A fitted model's guesses for known or invented materials

Crystal & Space group & System & Theory & Remark & Ionization potential (IP) [eV] \\
\hline
PbZr(CO3)2(100) surface & Cmc21, no. 36 & - & ML-r2SCAN+rVV10 & - & 6.91 \\
CsK2SnTe3(120) surface & Cc, no. 9 & - & ML-r2SCAN+rVV10 & - & 3.80 \\
DyO(OH) & P-4, no. 81 & (110)-oriented surface & ML-r²SCAN & 4f levels left out & 5.30 \\
C8H8N6NiS2(11-2) surface & P21/c, no. 14 & - & ML-r2SCAN+rVV10 & - & 5.64 \\
DyO2(111) surface & Fm-3m, no. 225 & - & ML-r²SCAN & 4f levels left out & 5.84 \\
RbGeSi2As3(031) surface & Pnma, no. 62 & - & ML-r2SCAN+rVV10 & - & 4.09 \\
Na2Ba4(O2)5(20-3) surface & C2/m, no. 12 & - & ML-r²SCAN & - & 3.98 \\
BaI2Br(10-1) surface & C2/m, no. 12 & - & ML-r2SCAN+rVV10 & - & 6.49 \\
Ba15Ra5Nb8O40(100) surface & P1, no. 1 & - & ML-r²SCAN & - & 3.91 \\
ErCrN2 & Pnma & (112) surface & ML-r²SCAN & 4f levels left out & 3.97 \\
Al8CON6(120) surface & Pmn21, no. 31 & - & ML-r²SCAN & - & 5.03 \\
LaReSe4(OsSe3) & P21, no. 4 & (100)-oriented surface & ML-r2SCAN+rVV10 & - & 5.30 \\
Na2Li2GeO4(001) surface & Cmce, no. 64 & - & ML-r²SCAN & - & 5.03 \\
Mg2NiO3(01-12) surface & P-3m1, no. 164 & - & ML-r²SCAN & - & 4.67 \\
Ac2Ge2O7(011) surface & P21/m, no. 11 & - & ML-r2SCAN+rVV10 & - & 5.84 \\
SrMnCl4 & I-4 & (102) surface & ML-r2SCAN+rVV10 & - & 6.96 \\